Estimates for ideal, clean interfaces

crystal & method & remark & work of separation [J/m²] \\
\hline
La$_2$BiO$_2$(101)/NbRh$_3$(100) interface & ML-estimated r2SCAN+rVV10 & - & 2.47 \\
TaN(11$\bar{2}$0) (P$\bar{6}$m2)/MgS(100) interface & ML-estimated r2SCAN+rVV10 & this method failed a lab check: work of separation & 1.38 \\
Sr(111) on NbO(110) (niobium monoxide structure) & ML-estimated r2SCAN+rVV10 & this method has passed no lab check, and failed one on pairs that react & 1.88 \\
TiRu(100)/BaSiN$_2$(010) interface & ML-estimated r2SCAN+rVV10 & this method failed a lab check: work of separation & 1.18 \\
P-6m2 WN(0001) on Fm-3m K2Te(110) & ML-estimated r2SCAN+rVV10 & this method failed a lab check: work of separation & 1.32 \\
TiSi$_2$(001) (Cmcm)/MgSiAs$_2$(110) interface & ML-estimated r2SCAN+rVV10 & this method failed a lab check: work of separation & 1.25 \\
Mo$_3$Ge(100)/HoTl(110) interface & ML-estimated r2SCAN+rVV10 & - & 3 \\
Immm Nb3B4(001) on Pm-3m BaMoO3(100) & ML-estimated r2SCAN+rVV10 & - & 3.2 \\
YbSi$_2$(10$\bar{1}$1)/Mg(0001) interface & ML-estimated r2SCAN+rVV10 & - & 1.32 \\
VNi$_3$(001)/AlF$_3$(01$\bar{1}$2) interface & ML-estimated r2SCAN+rVV10 & this method failed a lab check: work of separation & 0.76 \\
Tl(0001) on top of S-terminated Ti$_2$SC(0001) & ML-estimated r2SCAN+rVV10 & this method has passed no lab check, and failed one on pairs that react & 1.13 \\
Ni(111) on top of V$_2$C(111) & ML-estimated r2SCAN+rVV10 & this method has passed no lab check, and failed one on pairs that react & 3.93 \\
Zr$_3$O(0001)/Ti$_3$O(0001) interface & ML-estimated r2SCAN+rVV10 & - & 4.12 \\
Ca(001) on top of CaMoO$_4$(112) & ML-estimated r2SCAN+rVV10 & this method failed a lab check: a work of adhesion's change between two substrates & 1.59 \\
F-43m GaAs(110) on R-3c InF3(01-12) & ML-estimated r2SCAN+rVV10 & - & 0.84 \\
Fm-3m TaN(100) on P41212 TeO2(101) & ML-estimated r2SCAN+rVV10 & this method failed a lab check: work of separation & 2.24 \\
Bi$_2$Ir$_2$O$_7$(100)/Ni$_3$Ge(100) interface & ML-estimated r2SCAN+rVV10 & - & 2.56 \\
I4122 CdAs2(100) on C2/m GaTe(20-1) & ML-estimated r2SCAN+rVV10 & - & 0.32 \\
P6/mmm ZrB2(10-11) on C2 Ni5Ge3(100) & ML-estimated r2SCAN+rVV10 & - & 4.16 \\
Rh(110)/BaO(100) interface & ML-estimated r2SCAN+rVV10 & this method failed a lab check: work of separation & 1.84 \\
tetragonal Cu2ZnGeS4(001)/rhombohedral CdCN2(01-12) junction & ML-estimated r2SCAN+rVV10 & - & 0.58 \\
PtSi(100)/MnPt(001) interface & ML-estimated r2SCAN+rVV10 & - & 3.55 \\
Pb(111) on top of YF$_3$(010) & ML-estimated r2SCAN+rVV10 & this method failed a lab check: a work of adhesion's change between two substrates & 0.26 \\
NiAl(110) on MoO2(010) (tugarinovite structure) & ML-estimated r2SCAN+rVV10 & this method has passed no lab check, and failed one on pairs that react & 1.2 \\
TiSb$_2$(112)/MoP(0001) interface & ML-estimated r2SCAN+rVV10 & - & 3.84 \\
Aem2 Ta3S2(010) on P-3m1 SrMg2Bi2(10-11) & ML-estimated r2SCAN+rVV10 & this method failed a lab check: work of separation & 0.56 \\
Pt(111)/YCuS$_2$(100) interface & ML-estimated r2SCAN+rVV10 & this method failed a lab check: work of separation & 1.87 \\
P-3m1 La2O3(01-11) on R-3m RbHoS2(11-20) & ML-estimated r2SCAN+rVV10 & - & 0.97 \\
LuPd(110)/HfC(100) interface & ML-estimated r2SCAN+rVV10 & - & 2.34 \\
Pm-3m YMg(111) on Pnma GdGaO3(110) & ML-estimated r2SCAN+rVV10 & this method failed a lab check: work of separation & 2.36 \\
Ir(001) on top of Si-terminated CoSi(111) & ML-estimated r2SCAN+rVV10 & this method has passed no lab check, and failed one on pairs that react & 5.02 \\
Zn$_2$V$_2$O$_7$(021)/La$_2$Hf$_2$O$_7$(110) interface & ML-estimated r2SCAN+rVV10 & - & 0.5 \\